In place of calculations or measurements, all entries below give a machine-learned model's estimate of what the named method would yield. Some random noise has been added.

In this work, the binding energy (positive if they attract) (between neutral defects) for a Sc interstitial next to a Bi atom occupying an O lattice site in zircon-type HfSiO$_4$ at the surrogate HSE06 level is about 4.07 eV.
[surrogate HSE06] The binding energy (positive if they attract) (between neutral defects) for the Mo–Zn complex (Mo(Zn)–Zn(i)) in OZn is about -0.1 eV.
For reference, the surrogate HSE06 complex binding energy for neutral defects (positive = bound) for As on S's site next to Mo on Zn's site in zinc-blende ZnS (F-43m) is 3.9 eV.
The surrogate HSE06 data give the complex binding energy (neutral defects, energy cost of separating the pair) for the complex formed by a Bi atom occupying a P lattice site and the P vacancy (BiP–VP) in gallium phosphide as 0.8 eV.
Property: binding energy Eb (neutral pair from neutral constituents, > 0 is attractive); system: Bi on Ge's site next to interstitial Sc in alpha-quartz GeO2 (P3121); surrogate HSE06 value: 3.7 eV.
Going by surrogate HSE06, the binding energy of the complex for neutral defects (isolated defects minus complex) for a complex of a substitutional hafnium impurity at the boron site and interstitial niobium in zinc-blende boron arsenide should be 2.3 eV.
